All results below come from a machine-learned surrogate that estimates what the named method would give; none is a calculation or measurement. Some random noise has been added.

Note that the estimated DFT-r2SCAN best-site segregation energy for a single silver interstitial at the junction of In₀.₈Nb₀.₂O₁.₇ and silicon(100) (remark: an idealized interface; a learned potential made the glass) is about -1.8 eV.
The short answer is that the estimated DFT-r2SCAN bulk-to-interface transfer energy (dopant energy at the best interface site minus that in the semiconductor) for an interface between Ti₂Cu₃ (relaxed from COD 1525232) and silicon(100) containing beryllium occupying one Si site (remark: an idealized interface) is about -2.6 eV.
Estimated DFT-r2SCAN segregation energy for an extra boron atom between lattice sites sitting between the thulium film and the SiGe(110) surface (remark: an idealized interface): about -3.0 eV.
Note that the estimated DFT-r2SCAN segregation energy per atom (most stable interface position minus a position inside the semiconductor) for interstitial manganese at the plane of contact between calcium monosilicide and silicon(110) (remark: an idealized interface) is -1.04 eV.
The estimated DFT-r2SCAN dopant segregation energy (positive if the dopant prefers the semiconductor interior to every interface site) for indium substituting for Si at the interface that silicon(100) forms with barium monogermanide (remark: an idealized interface) is about -1.6 eV.
Property: interface segregation energy (referenced to the dopant inside the semiconductor, negative if the best interface site attracts it); system: a single sodium interstitial in the interfacial region of V₃Pt (relaxed from COD 1538794)/germanium(111) (remark: an idealized interface); estimated DFT-r2SCAN value: -0.7 eV.
